{"compound": "Y₃ZnGa₂", "space_group": "No. 164", "method": "ML-DFT-r2SCAN", "hydrostatic bulk modulus [GPa]": 69}
{"compound": "CoP₄O₁₂", "space_group": "No. 4", "method": "ML-r²SCAN+U", "hydrostatic bulk modulus [GPa]": 27}
{"compound": "Ni₃Cu₂Zn₄", "space_group": "No. 12", "method": "ML-DFT-r2SCAN", "hydrostatic bulk modulus [GPa]": 159}
{"compound": "Lu₂Mg₂TeMo₂O₁₃", "space_group": "No. 4", "method": "ML-DFT-r2SCAN", "hydrostatic bulk modulus [GPa]": 98}
{"compound": "ScZr2", "space_group": "Cmcm", "method": "ML-DFT-r2SCAN", "hydrostatic bulk modulus [GPa]": 79}
{"compound": "Pd₂In₂Ga", "space_group": "No. 71", "method": "ML-DFT-r2SCAN", "hydrostatic bulk modulus [GPa]": 106}
{"compound": "YPt₈Sb₂", "space_group": "No. 12", "method": "ML-DFT-r2SCAN", "hydrostatic bulk modulus [GPa]": 173}
{"compound": "RbAg₃Se₂", "space_group": "No. 12", "method": "ML-DFT-r2SCAN", "hydrostatic bulk modulus [GPa]": 33}